{"formula": "tetragonal InF4", "sg": "No. 139", "xc": "ML-r2SCAN+U+rVV10 shifted to the HSE06 gap", "refractive index along the c axis at 589 nm": 1.53}
{"formula": "K2CaHfO4", "sg": "Pmn21", "xc": "ML-r2SCAN shifted to the HSE06 gap", "refractive index along the c axis at 589 nm": 1.71}
{"formula": "trigonal MgPuBr6", "sg": "No. 163", "xc": "ML-r2SCAN shifted to the HSE06 gap", "refractive index along the c axis at 589 nm": 2.14}
{"formula": "MgZn7Ni8O16", "sg": "R-3m", "xc": "ML-r2SCAN+U shifted to the HSE06 gap", "refractive index along the c axis at 589 nm": 2.15}
{"formula": "tetragonal RbKHgO2", "sg": "No. 107", "xc": "ML-r2SCAN shifted to the HSE06 gap", "refractive index along the c axis at 589 nm": 2.04}
{"formula": "Na2KInCl6", "sg": "R-3m", "xc": "ML-r2SCAN+rVV10 shifted to the HSE06 gap", "refractive index along the c axis at 589 nm": 1.63}
{"formula": "Y3RuO7", "sg": "C2221", "xc": "ML-r2SCAN shifted to the HSE06 gap", "refractive index along the c axis at 589 nm": 2.48}
{"formula": "AlScCo2O8", "sg": "F222", "xc": "ML-r2SCAN+U shifted to the HSE06 gap", "refractive index along the c axis at 589 nm": 3.29}
{"formula": "AgBi3S6", "sg": "P21/c", "xc": "ML-r2SCAN shifted to the HSE06 gap", "refractive index along the c axis at 589 nm": 4.12}
{"formula": "Hf3GeO8", "sg": "I41md", "xc": "ML-r2SCAN shifted to the HSE06 gap", "refractive index along the c axis at 589 nm": 2.06}
{"formula": "rhombohedral CaMg3Mn4Te4O24", "sg": "No. 160", "xc": "ML-r2SCAN shifted to the HSE06 gap", "refractive index along the c axis at 589 nm": 2.11}
{"formula": "orthorhombic Sm2HfO5", "sg": "No. 62", "xc": "ML-r2SCAN shifted to the HSE06 gap", "refractive index along the c axis at 589 nm": 1.99}
{"formula": "HoICl2", "sg": "C222", "xc": "ML-r2SCAN+rVV10 shifted to the HSE06 gap", "refractive index along the c axis at 589 nm": 1.96}
{"formula": "monoclinic GaGeSe3", "sg": "No. 11", "xc": "ML-r2SCAN+rVV10 shifted to the HSE06 gap", "refractive index along the c axis at 589 nm": 3.10}
{"formula": "tetragonal CuZn14NiO16", "sg": "No. 123", "xc": "ML-r2SCAN+U shifted to the HSE06 gap", "refractive index along the c axis at 589 nm": 2.12}
{"formula": "monoclinic ordered MgHf0.5Zr0.5N2", "sg": "No. 10", "xc": "ML-r2SCAN shifted to the HSE06 gap", "refractive index along the c axis at 589 nm": 2.66}
{"formula": "monoclinic Li2CaAt4", "sg": "No. 12", "xc": "ML-r2SCAN shifted to the HSE06 gap with spin–orbit coupling", "refractive index along the c axis at 589 nm": 2.21}
{"formula": "O3-potassium chromium disulfide", "xc": "ML-r2SCAN shifted to the HSE06 gap", "refractive index along the c axis at 589 nm": 2.43}
{"formula": "hexagonal KGaGeO4", "sg": "No. 173", "xc": "ML-r2SCAN shifted to the HSE06 gap", "refractive index along the c axis at 589 nm": 1.64}
{"formula": "orthorhombic C12H18LiN5O3S", "sg": "No. 31", "xc": "ML-r2SCAN+rVV10 shifted to the HSE06 gap", "refractive index along the c axis at 589 nm": 1.68}
{"formula": "Sr3As2", "sg": "Cmcm", "xc": "ML-r2SCAN shifted to the HSE06 gap", "refractive index along the c axis at 589 nm": 3.43}
{"formula": "triclinic SiH29C30N4", "sg": "No. 1", "xc": "ML-r2SCAN+rVV10 shifted to the HSE06 gap", "refractive index along the c axis at 589 nm": 1.86}
{"formula": "monoclinic Bi4TeO5", "sg": "No. 12", "xc": "ML-r2SCAN shifted to the HSE06 gap with spin–orbit coupling", "refractive index along the c axis at 589 nm": 2.98}
{"formula": "orthorhombic YAgSiS3", "sg": "No. 63", "xc": "ML-r2SCAN shifted to the HSE06 gap", "refractive index along the c axis at 589 nm": 3.00}
{"formula": "tetragonal Mg4VN5", "sg": "No. 87", "xc": "ML-r2SCAN+U shifted to the HSE06 gap", "refractive index along the c axis at 589 nm": 3.82}
{"formula": "trigonal Sb2TeSe2", "sg": "No. 165", "xc": "ML-r2SCAN shifted to the HSE06 gap with spin–orbit coupling", "refractive index along the c axis at 589 nm": 5.62}
{"formula": "orthorhombic NaAlP2Se6", "sg": "No. 43", "xc": "ML-r2SCAN+rVV10 shifted to the HSE06 gap", "refractive index along the c axis at 589 nm": 2.53}
{"formula": "monoclinic Be2Al2Ga5Ge2N11", "sg": "No. 11", "xc": "ML-r2SCAN shifted to the HSE06 gap", "refractive index along the c axis at 589 nm": 2.19}
{"formula": "hexagonal MgZnOS", "sg": "No. 173", "xc": "ML-r2SCAN shifted to the HSE06 gap", "refractive index along the c axis at 589 nm": 2.07}
{"formula": "BaCaSrF6", "sg": "P63mc", "xc": "ML-r2SCAN+U shifted to the HSE06 gap", "refractive index along the c axis at 589 nm": 1.47}
{"formula": "rhombohedral K4Rb2Bi2Br9F3", "sg": "No. 146", "xc": "ML-r2SCAN+rVV10 shifted to the HSE06 gap", "refractive index along the c axis at 589 nm": 1.85}
{"formula": "orthorhombic KSi6AgS15", "sg": "No. 63", "xc": "ML-r2SCAN+rVV10 shifted to the HSE06 gap", "refractive index along the c axis at 589 nm": 2.26}